| compound | space group | method | result |
|---|---|---|---|
| monoclinic Lu3FeW4O14 | P21 | ML-r2SCAN | orientation-averaged linear expansion coefficient α(300 K) 6 10⁻⁶/K |
| monoclinic TlCuZn10S12 | P21/c | ML-r2SCAN | orientation-averaged linear expansion coefficient α(300 K) 8 10⁻⁶/K |
| monoclinic Al4Si3Ir2O15 | Cm | ML-r2SCAN, quasi-harmonic to first order | mean linear thermal expansion coefficient at 300 K from r2SCAN 3 10⁻⁶/K |
| triclinic KBa6C10N7 | P-1 | ML-r2SCAN+rVV10 | orientation-averaged linear expansion coefficient α(300 K) 15 10⁻⁶/K |
| YSb | Fm-3m | ML-r2SCAN+rVV10 | orientation-averaged linear expansion coefficient α(300 K) 10 10⁻⁶/K |
| Ti11Si7GeB2 | I4mm | ML-r2SCAN, quasi-harmonic to first order | mean linear thermal expansion coefficient at 300 K from r2SCAN 8 10⁻⁶/K |
| BeInBO4 | R3 | ML-r2SCAN, quasi-harmonic to first order | mean linear thermal expansion coefficient at 300 K from r2SCAN 3 10⁻⁶/K |
| rhombohedral NbAu3Ga3 | R-3m | ML-r2SCAN, quasi-harmonic to first order | mean linear thermal expansion coefficient at 300 K from r2SCAN 13 10⁻⁶/K |